ML estimates for known or invented materials

tetragonal Ba$_2$ScRuAsO$_3$ (P4/nmm, no. 129) | ML-r²SCAN+U | G 52 GPa
amorphous (Al$_2$O$_3$)$_{0.471}$(GeO$_2$)$_{0.368}$(SrO)$_{0.162}$ | ML-r²SCAN (remark: a learned potential made the glass) | static dielectric constant ε$_0$ 9.0
KCrP2S7 (C2) | ML-r²SCAN | CBM effective mass 5.2 mₑ
BaF$_2$(111)–Ca(111) interface | ML-r²SCAN+rVV10 with HSE06 band edges | Schottky barrier height for electrons 1.31 eV
orthorhombic Li$_5$ReN$_4$ (Pmmn, no. 59), (101) surface | ML-r²SCAN | γ$_{surf}$ 0.65 J/m^2
tetragonal CsNdTe$_4$ (P4/nbm, no. 125), 300 K | ML-r²SCAN+rVV10 | isotopically pure lattice thermal conductivity 1.11 W/(m K)
crystalline Ru$_3$Ir on amorphous Al$_2$O$_3$ | ML-r²SCAN (remark: a learned potential made the glass; this method failed a lab check) | EWF 4.96 eV
BaZr$_x$Sn$_{1-x}$O$_3$ (x = 0.5)/KTa$_x$Nb$_{1-x}$O$_3$ (x = 0.5) heterojunction, (001) orientation, at the in-plane lattice constant of Ba$_{0.5}$Pb$_{0.5}$ZrO$_3$ | an ML model of a dielectric-dependent hybrid + spin-orbit coupling (remark: this method failed a lab check) | VBO (BaZr$_{0.5}$Sn$_{0.5}$O$_3$ − KTa$_{0.5}$Nb$_{0.5}$O$_3$) -0.62 eV
rhombohedral SiNiF6 (R-3, rhombohedral), Ni_Si | ML-r²SCAN with HSE06 band edges (remark: further charges may be stable) | (0/+) CTL above the VBM 0.89 eV
Mo2C on β-Ga2O3(010) | ML-r²SCAN | interfacial energy σ 2.27 J/m^2
PbTi$_3$O$_7$(001)/LaOCl(001) junction | ML-r²SCAN+rVV10 (remark: this method failed a lab check) | work of interfacial separation 0.54 J/m^2
MoNi4 on CdSe(10-10) | ML-r²SCAN | interfacial energy σ 1.17 J/m^2
orthorhombic Tl$_5$SrTiVS$_8$ (P2$_1$2$_1$2, no. 18), 300 K | ML-r²SCAN+rVV10 | isotopically pure lattice thermal conductivity 0.33 W/(m K)
amorphous Sn76S12In12 oxide | ML-r²SCAN+rVV10 (remark: a learned potential made the glass) | modulus of elasticity in tension 111 GPa
orthorhombic Sc$_2$Co$_2$Ni (Immm, no. 71) | ML-r²SCAN | incompressibility 124 GPa
amorphous (In$_2$O$_3$)$_{0.379}$(ZnO)$_{0.386}$(WO$_3$)$_{0.234}$ | ML-r²SCAN+rVV10 (remark: a learned potential made the glass) | density ρ 6.74 g/cm^3